WMo3Re4 in C2, (101) surface; ML-r2SCAN meta-GGA; surface energy 3.25 J/m2
Ag2ScInTe4 in I-42m, (103) surface; ML-r2SCAN+rVV10; ionization energy 5.50 eV
Ca2LaRh2 in Immm; ML-r2SCAN meta-GGA; bulk modulus 56 GPa
Pb(001) on V2C(110) (ζ-Fe2N structure); ML-r2SCAN+rVV10 (remark: this method failed a lab check); work of separation 2.23 J/m²
cubic ZrGe7(111) slab in #225; ML-RPBE; adsorption energy of H by RPBE 0.01 eV
tetragonal K2ZnGeTe4(102) slab in #121; ML-r2SCAN+rVV10; ionization energy 4.47 eV
In0.25Al0.6875Ga0.0625As0.75P0.25/ZnS1−xTex (x = 0.75) heterojunction on a (001) GaP0.625Sb0.375 substrate; ML-HSE06 + SOC (remark: this method failed a lab check); hole barrier from the first layer into the second -0.40 eV
hexagonal Ru (elemental ruthenium) in #194, isolated V impurity; ML-r2SCAN meta-GGA; heat of solution from its element -0.66 eV
P42/mnm Bi2MgO6(101) on Pnma BaSi2O5(100); ML-r2SCAN+rVV10 with HSE06 band edges; valence offset (film less substrate) -0.04 eV
cubic ThFe4P12 in #204; ML-r2SCAN meta-GGA; shear modulus 148 GPa
rhombohedral Mo4W2Au2N5 in #160; ML-r2SCAN meta-GGA; shear modulus 124 GPa
a-Se-As-W (32 at.% As and 29 at.% W, balance Se); ML-r2SCAN meta-GGA (remark: a learned potential made the glass); static dielectric constant 14.4
monoclinic SrAl2Ti2O8 in #15; ML-r2SCAN+rVV10; bulk modulus 76 GPa
orthorhombic K2W2O7 (dipotassium ditungstate) in #46; ML-r2SCAN meta-GGA (remark: without LO-TO splitting); highest zone-center phonon frequency 957 cm-1
monoclinic Na4Al3Ge3O12(NO2) in #9; ML-HSE06 hybrid DFT; predicted band gap 4.80 eV
tetragonal VMnIrGa in #119; ML-HSE06 hybrid DFT; predicted band gap 0.00 eV